Estimates, from a fitted model

ML-estimated energy gap [eV]
KPbBaO3F 2.5
GeS0.11Se0.89 1.2
GeSm3SbTe7 0.61
Rb0.9Cs0.1Cl (Fm-3m) 8.2
NbBr0.5N0.5O0.89 1.1
ScPtSe4 0.8
Li3GdO3 6.1
Mg2Ta0.25Nb0.75N3 2.5
Sn0.1Ge0.9Te 0.62
Al0.27In0.73As 1.0
Na4Fe(GeSe3)2 1.7
Zn2MoSO7 4.4
Tb12Ti3BeSe12O13 0.39
CuAl0.14Ga0.86Te2 1.4
Cu2Sn0.5Bi0.5S3 1.0
Nd1.98Fe0.02Te3 1.0
CoHf2(SN)2 1.3
C4H6Se0.03S3.97 2.1
KBaLaS3 3.6
Na2CdSi0.2Ge1.8Se6 2.4
K2Eu0.95Ho0.05GeSe5 1.5
K2Ce4Mg2Te3O18 3.1
Cd0.61Hg0.39Te 0.58
Rb3Sb2Cl9 (P-3m1) 2.8